Surrogate-model predictions

crystal & theory & remark & work of separation [J/m²] \\
\hline
cubic Ge(110) covered by fcc Co(110) & ML-r²SCAN+rVV10 & this method failed a lab check: work of separation & 3.09 \\
hexagonal Ti2InN(0001) covered by bcc Nb(110) & ML-r²SCAN+rVV10 & - & 4.79 \\
monoclinic ZnWO4(111) covered by tetragonal BaS3(001) & ML-r²SCAN+rVV10 & - & 0.35 \\
TaN(10-11) [P-62m] covered by cubic Ca(110) & ML-r²SCAN+rVV10 & - & 2.18 \\
orthorhombic Sr2PdO3(001) covered by monoclinic HgCdO2(100) & ML-r²SCAN+rVV10 & - & 0.88 \\
HfGeO4(112) (scheelite type)–Hf(0001) interface & ML-r²SCAN+rVV10 & this method failed a lab check: a work of adhesion's change between two substrates & 3.42 \\
cubic KZnF3(110) covered by rhombohedral RbSmS2(0001) & ML-r²SCAN+rVV10 & - & 0.25 \\
P4/nmm CuMnAs(001) on F-43m AlP(110) & ML-r²SCAN+rVV10 & this method failed a lab check: work of separation & 1.83 \\
Fm-3m LaBi(100) on P212121 BaSiO3(001) & ML-r²SCAN+rVV10 & this method failed a lab check: work of separation & 0.86 \\
orthorhombic Bi2SiO5(110) covered by orthorhombic IrGe(101) & ML-r²SCAN+rVV10 & this method failed a lab check: work of separation & 1.22 \\
MgGa2O4(001) (spinel type)–TiAl(101) interface & ML-r²SCAN+rVV10 & this method failed a lab check: a work of adhesion's change between two substrates & 1.27 \\
Fd-3m LiGa(100) on Pm-3m TaIr3(100) & ML-r²SCAN+rVV10 & - & 3.91 \\